Surrogate-model predictions

According to ML-predicted r2SCAN+rVV10, Fe (110)/HfO2 (101) (tetragonal zirconia type) (remark: this method failed a lab check: a work of adhesion's change between two substrates) has an interface separation energy of 1.75 J/m^2.

According to ML-predicted r2SCAN+rVV10, CrB-type NiB (010) covered by α2-Ti3Al (10-10) has a work of separation per unit area of 4.06 J/m^2.

According to ML-predicted r2SCAN+rVV10, hexagonal ScB2 (11-20) covered by cubic HoTe (100) has a work of separation per unit area of 1.74 J/m^2.

According to ML-predicted r2SCAN+rVV10, cubic Li2Te (111) covered by tetragonal TaAs (103) (remark: this method failed a lab check: work of separation) has a work of separation per unit area of 0.52 J/m^2.

According to ML-predicted r2SCAN+rVV10, α-Pt2Si (101) covered by α2-Ti3Al (10-10) has a work of separation per unit area of 3.94 J/m^2.

According to ML-predicted r2SCAN+rVV10, cubic LaZn (110) covered by hexagonal WC (11-20) has a work of separation per unit area of 3.17 J/m^2.

At the ML-predicted r2SCAN+rVV10 level, Tl (0001)/Sr-terminated orthorhombic perovskite-structured SrZrO3 (010) (remark: this method failed a lab check: a work of adhesion's change between two substrates) shows an interface separation energy of 0.6 J/m^2.

According to ML-predicted r2SCAN+rVV10, hexagonal Ru7B3 (0001) covered by cubic RuAl (111) has a work of separation per unit area of 4.7 J/m^2.

According to ML-predicted r2SCAN+rVV10, hexagonal Hf (0001) covered by hexagonal NiAs (10-11) has a work of separation per unit area of 4.01 J/m^2.

According to ML-predicted r2SCAN+rVV10, monoclinic TaAs2 (20-1) covered by cubic TaIr3 (100) has a work of separation per unit area of 3.67 J/m^2.

At the ML-predicted r2SCAN+rVV10 level, orthorhombic Sb2Se3 (100) covered by half-Heusler YPtSb (110) shows a work of separation per unit area of 0.93 J/m^2.

According to ML-predicted r2SCAN+rVV10, orthorhombic InGaN2 (010) [wurtzite (10-10)] covered by α-Pa (110) (remark: this method failed a lab check: work of separation) has a work of separation per unit area of 3.89 J/m^2.

At the ML-predicted r2SCAN+rVV10 level, L10 MnPt (001) covered by orthorhombic RuB2 (110) shows a work of separation per unit area of 3.89 J/m^2.

At the ML-predicted r2SCAN+rVV10 level, chalcopyrite MgGeAs2 (110) covered by tetragonal CuInSe2 (110) shows a work of separation per unit area of 1.26 J/m^2.

At the ML-predicted r2SCAN+rVV10 level, C15 YPt2 (110) covered by α-V3S (110) shows a work of separation per unit area of 3.04 J/m^2.

According to ML-predicted r2SCAN+rVV10, AgMg (110)/SiC (110) (zinc blende type) (remark: this method failed its lab check) has an interface separation energy of 2.02 J/m^2.